Surrogate-model predictions

Compound  Method  Remark  Result
Ac2O3(0001)/monoclinic HfZrO4(001) [ferroelectric hafnia (100)]  surrogate r2SCAN+rVV10  -  work of interfacial separation 1.96 J/m2
PdCoO2(0001)/hexagonal Co(0001)  surrogate r2SCAN+rVV10  -  work of interfacial separation 4.61 J/m2
CaCd2As2(0001)/cubic GeTe(111)  surrogate r2SCAN+rVV10  -  work of interfacial separation 0.65 J/m2
Ta-terminated ε-Fe2N-structured Ta2N(0001) covered by Zn(0001)  surrogate r2SCAN+rVV10  this method has passed no lab check, and failed one on pairs that react  work of separation (WoS) 3.44 J/m2
ZrRh3(100)/YScO3(001)  surrogate r2SCAN+rVV10  this method failed a lab check: work of separation  work of interfacial separation 1.95 J/m2
P6/mmm TiB2(0001) on Fd-3m Mg2GeO4(111)  surrogate r2SCAN+rVV10  this method failed a lab check: work of separation  work of interfacial separation 5.12 J/m2
Ti(0001)/CoSi2(110)  surrogate r2SCAN+rVV10  -  work of interfacial separation 4.84 J/m2
Ti2N(110)/ScVO4(100)  surrogate r2SCAN+rVV10  this method failed a lab check: work of separation  work of interfacial separation 3.2 J/m2